Estimated by a model fitted to DFT

When Ge on Si's site next to Re on Si's site in α-quartz SiO2 [P3221] is calculated with ML-estimated DFT-HSE06, the binding energy (positive if they attract) (Ge_Si(0) + Re_Si(+1) → Ge_Si–Re_Si(+1)) is 0.05 eV.

When an interstitial beryllium atom paired with a scandium atom occupying a carbon lattice site in 4H-SiC is calculated with surrogate DFT-HSE06, the binding energy (positive if they attract) (between neutral defects) is 1.68 eV.